At the ML-r²SCAN+rVV10 level, Ti<sub>0.57</sub>Zr<sub>0.29</sub>W<sub>0.14</sub>O<sub>x</sub> glass (remark: a learned potential made the glass) shows a mass per unit volume of 4.91 g cm⁻³.